Neural-network predictions (not first-principles results):

(110)-oriented YTc₂ surface (Fd3̄m) / ML-r²SCAN / workfunction: 3.69 eV